# Surrogate-model predictions for materials that may not exist (not first-principles results)

* SnFeCrSr2O10 (space group Pm, no. 6): ML-DFT-r2SCAN (remark: without LO-TO splitting) highest Γ-point phonon frequency 907 cm^-1
* AlAg2SrS4 (100) (space group I222, no. 23): ML-RPBE *CH3 adsorption energy ΔE from RPBE 0.75 eV
* VNa3GeO13 (110) (space group P-1, no. 2), from the bulk band edges: ML-DFT-r2SCAN valence band maximum below the vacuum level 5.68 eV
* PdAg (space group P63/mmc), (11-23) surface: ML-DFT-r2SCAN WF 4.75 eV
* amorphous La48As23P4Pb25: ML-r²SCAN with HSE06's shift (remark: a learned potential made the glass; this method failed a lab check) predicted Tauc optical gap 1.68 eV
* zirconium (space group P63/mmc, no. 194), dilute solid solution of tantalum: ML-DFT-r2SCAN E_sol relative to the pure solute element 0.73 eV
* ordered BaSi0.5Sn1.5O6 (space group Cmce, no. 64): ML-DFT-r2SCAN formation energy from the elements -2.11 eV atom⁻¹
* CeBe2Ge2 (space group I4/mmm): ML-DFT-r2SCAN rigidity modulus 48.0 GPa
* ZnMgOS (space group P312, no. 149): ML-DFT-r2SCAN optical permittivity ε_opt 4.17
* Co2SrSi2O8 (space group P-4, no. 81): ML-DFT-r2SCAN formation energy from the elements -2.37 eV atom⁻¹
* PdNa3Ba3SeO13 (space group P1, no. 1): ML-DFT-HSE06 predicted energy band gap 1.75 eV
* InAl31As16P16 (space group C2), (001) surface: ML-DFT-r2SCAN specific surface energy 1.10 J/m²